A fitted model's guesses.

[ML-r2SCAN meta-GGA] W3Lu on amorphous HfO2 (remark: a learned potential made the glass): rigid work of separation = 3.46 J m⁻²